Q: What does ML-r2SCAN give for a dilute Cu solute in W [#229]?
A: The heat of solution from its element is 1.63 eV.

Q: What does ML-r2SCAN give for TcTl on amorphous SiO2 (remark: a learned potential made the glass; this method failed a lab check)?
A: The effective work function is 3.81 eV.

Task: estimate the ML-r2SCAN+rVV10 result for CuGe2HO4·H2O [P1].
Answer: predicted band gap 1.30 eV

Q: What does ML-r2SCAN+rVV10 with HSE06 band edges give for interstitial Ga in Ga2SeS2 [P21] (in the growth that favours it most) (remark: further charges may be stable)?
A: The formation energy with Fermi level in mid gap is 2.02 eV.

Task: estimate the ML-r2SCAN result for PrCuSi [P-62m].
Answer: formation energy -0.55 eV per atom

Task: estimate the ML-r2SCAN result for Sr3Pt2Au3 [C2/m].
Answer: plasma frequency 3.36 eV

Task: estimate the ML-HSE06 result for a Li dopant on a Sb site (Li_Sb) in In₂SbAs [#92] (remark: further charges may be stable).
Answer: transition level above valence band (0/-1) 0.21 eV

Task: estimate the ML-r2SCAN+rVV10 result for KLi₂YI₄Cl₂ [#2].
Answer: formation energy -1.81 eV per atom